Crystal, Symmetry, System, Functional, Remark, Result
Sr2InH6RhO8, C2/c, at 300 K, ML-DFT-r2SCAN, -, isotopically pure lattice thermal conductivity 2.66 W/(m K)
SrBr2, R3, -, ML-r²SCAN+rVV10, -, formation energy -2.37 eV per atom
InGaSb (In fraction 0.3125)/In0.625Al0.375As0.75Sb0.25 heterojunction grown on In0.125Al0.875Sb(001), -, -, ML-HSE06 + spin-orbit coupling, this method failed a lab check, electron barrier from the first layer into the second -0.21 eV
As2Pd2Ga, Cmcm, "neutral Pd vacancy, Pd-rich", ML-DFT-r2SCAN, -, formation energy 1.19 eV
triclinic Sc2Tl2HgS16Cl8, No. 2, -, ML-DFT-HSE06, -, estimated band gap 3.14 eV
amorphous Ge38Te29Se33, -, -, ML-r²SCAN+rVV10, a learned potential made the glass, density 4.88 g/cm³
rhombohedral Rh3In3Ga, No. 166, -, ML-DFT-r2SCAN, -, estimated band gap 0.00 eV
(001)-oriented tetragonal CuIn2PSe2 surface, No. 119, -, ML-r²SCAN+rVV10, -, surface energy 0.38 J/m²
monoclinic Li4CaMo3O12, No. 13, -, ML-DFT-r2SCAN, -, formation energy -2.41 eV per atom
orthorhombic lanthanum rhodate (100) deposited on hexagonal zinc oxide (11-20), -, -, ML-r²SCAN+rVV10, this method failed a lab check, work of separation 1.95 J/m²
Cu8Se92 glass, -, -, ML-r²SCAN+rVV10, a learned potential made the glass, density 4.34 g/cm³
monoclinic Y2HfZrTa2N8, No. 4, -, ML-DFT-r2SCAN, -, estimated band gap 0.81 eV